Predictions of a model fitted to DFT for real and hypothetical materials (not simulated directly)

compound & space group & case & method & remark & (-/0) CTL below the CBM [eV] \\
\hline
gallium iodate & P6$_{3}$, no. 173 & Cl at the O position & ML-r²SCAN with HSE06 band edges & further charges may be stable & 1.75 \\
BaCu$_{2}$GeSe$_{4}$ & P3$_{1}$21, no. 152 & Co at the Ge position & ML-r²SCAN with HSE06 band edges & further charges may be stable & 1.29 \\